Estimates, from a fitted model

Columns: ML-estimated electron affinity [electronvolts]; ML-estimated characteristic Debye temperature [K]; ML-estimated heat of formation [eV/atom]
Os0.5Ru0.5In2 = 3.6, 280, -0.09
Nd₂CCl₂ = 3.5, 240, -1.72
RbLi₂Sb = 1.9, 220, -0.62
EuZr₂S₅ = 4.2, 280, -2.04
Ge3BiI12Cl3 = 3.9, 120, -0.46
SrY₄Se₆S = 3.3, 260, -2.22
As₀.₇₃P₀.₂₇ = 4.1, 250, 0.00
Sr3TeO5 = 1.0, 320, -2.59